Machine-learning estimates, not calculations

Formula, System, Functional, Binding energy (positive if they attract) (Te_O(+2) + v_Hf(0) → Te_O–v_Hf(+2)) [eV]
monoclinic HfO2, V_Hf vacancy beside Te on the O site, ML-predicted HSE06, 7.66